Estimates for ideal, clean interfaces

ML-r2SCAN+rVV10 gives Fm-3m Pt(111) on P4/mbm Ta3B2(110) a work of separation of 6.23 J/m².

ML-r2SCAN+rVV10 predicts that a film of oP10-CrB4(001) on monoclinic molybdenum dioxide (10-1) has a work of separation of 2.9 J/m².

ML-r2SCAN+rVV10 gives Im-3m Ta(110) on I41/amd TiO2(112) (remark: this method failed a lab check: work of separation) a work of separation of 2.61 J/m².

ML-r2SCAN+rVV10 gives aluminum(111)/pentamolybdenum trisilicide (101) (W5Si3 type) (remark: this method has passed no lab check, and failed one on pairs that react) a work of separation of 3.33 J/m².

ML-r2SCAN+rVV10 predicts that a film of orthorhombic hafnium disilicide (010) on rhombohedral ferric oxide (01-12) (remark: this method failed a lab check: work of separation) has a work of separation of 2.84 J/m².

ML-r2SCAN+rVV10 gives a film of tetragonal InPS4(100) on trigonal barium antimonate (11-20) a work of separation of 0.71 J/m².

ML-r2SCAN+rVV10 gives a film of tetragonal dititanium nitride (111) on fcc palladium(110) a work of separation of 4.87 J/m².

ML-r2SCAN+rVV10 predicts that Im-3m Nb(110) on Fm-3m NiSi2(111) has a work of separation of 3.7 J/m².